Estimates from a network trained on simulations for materials that may not exist (not simulated directly).

Calculations on Ni4AgAl5 in Amm2 with ML-DFT (r2SCAN) yield a plasma frequency ωp of 5.69 eV.

Calculations on Si2GeMo24 in C2/m with ML-DFT (r2SCAN) yield a plasma frequency ωp of 4.21 eV.

With ML-DFT (r2SCAN), we obtain for SrNb2Fe2 in I4/mmm a plasma frequency ωp of 2.82 eV.

Calculations on Ba2Cd5Sn in Cmcm with ML-DFT (r2SCAN) yield a plasma frequency ωp of 2.51 eV.

Calculations on MnFeRu2 in Pmm2 with ML-DFT (r2SCAN) yield a plasma frequency ωp of 3.54 eV.

With ML-DFT (r2SCAN), we obtain for SrRhSi in P213 a plasma frequency ωp of 3.32 eV.

With ML-DFT (r2SCAN), we obtain for MgRuSi in Pnma a plasma frequency ωp of 3.54 eV.

With ML-r2SCAN+U, we obtain for CaScCr2O8 in I-4m2 a plasma frequency ωp of 0.63 eV.